| Formula | Method | Remark | Work of separation W_sep without relaxation [J/m^2] |
|---|---|---|---|
| Ru3Ta on amorphous SiO2 | ML-r²SCAN | a learned potential made the glass | 1.16 |
| SiHf/amorphous HfO2 | ML-r²SCAN | a learned potential made the glass | 2.48 |
| crystalline Ru3Tl/amorphous Al2O3, with 2 interfacial O atoms per nm² | ML-r²SCAN | a learned potential made the glass | 1.41 |
| crystalline W3Zn/amorphous ZrO2 | ML-r²SCAN | a learned potential made the glass | 2.97 |
| crystalline MnWN2 on amorphous HfO2 with 7 O/nm² between them | ML-r²SCAN | a learned potential made the glass | 3.66 |
| Ta3Mo on amorphous ZrO2 | ML-r²SCAN | a learned potential made the glass | 3.56 |
| crystalline Hf3TiN4/amorphous Al2O3 | ML-r²SCAN | a learned potential made the glass | 1.07 |
| Ca3Ti on amorphous ZrO2 | ML-r²SCAN | a learned potential made the glass | 3.68 |
| crystalline WAlC2/amorphous HfSiO4 | ML-r²SCAN | a learned potential made the glass | 1.29 |
| AgCd/amorphous HfO2 | ML-r²SCAN | a learned potential made the glass | 0.60 |
| Fe3Ir on amorphous HfSiO4 | ML-r²SCAN | a learned potential made the glass | 1.49 |
| crystalline NiMo/amorphous HfO2 | ML-r²SCAN | a learned potential made the glass | 2.65 |
| WRe/amorphous HfO2 | ML-r²SCAN | a learned potential made the glass | 2.96 |
| largely disordered BeW/amorphous Al2O3, with 2 interfacial O atoms per nm² | ML-r²SCAN | a learned potential made the glass | 2.46 |
| Ti3Ni/amorphous HfO2, with 2 interfacial O atoms per nm² | ML-r²SCAN | a learned potential made the glass | 3.94 |
| InTi/amorphous ZrO2, with 4.5 interfacial O atoms per nm² | ML-r²SCAN | a learned potential made the glass | 3.31 |
| NbRu/amorphous SiO2 | ML-r²SCAN | a learned potential made the glass | 1.66 |
| crystalline MoZrC2/amorphous Al2O3 | ML-r²SCAN | a learned potential made the glass | 1.31 |
| crystalline MoV/amorphous HfO2 | ML-r²SCAN | a learned potential made the glass | 2.90 |
| crystalline Zn3Ru/amorphous HfO2, with 2 interfacial O atoms per nm² | ML-r²SCAN | a learned potential made the glass | 2.09 |
| BaCd on amorphous HfO2 with 7 O/nm² between them | ML-r²SCAN | a learned potential made the glass | 2.93 |
| Fe3Zn/amorphous HfO2 | ML-r²SCAN | a learned potential made the glass | 1.44 |
| IrPd/amorphous Al2O3 | ML-r²SCAN | a learned potential made the glass | 1.06 |
| Fe3Zr/amorphous Al2O3 | ML-r²SCAN | a learned potential made the glass | 2.91 |